Estimates from a network trained on simulations for possibly hypothetical materials (not first-principles results):

ML-r2SCAN shifted to the HSE06 gap predicts that Li2CdZn2O4 in C2/m has an optical birefringence (λ → ∞) of 0.05.
ML-r2SCAN shifted to the HSE06 gap gives monoclinic NiCdB2O5 in C2, monoclinic an optical birefringence (λ → ∞) of 0.08.
ML-r2SCAN shifted to the HSE06 gap gives tetragonal Hf2Co2AlSb in I-42d, tetragonal an optical birefringence (λ → ∞) of 0.024.
ML-r2SCAN+rVV10 shifted to the HSE06 gap predicts that triclinic C12F10BrTaTe in P-1, triclinic has an optical birefringence (λ → ∞) of 0.6.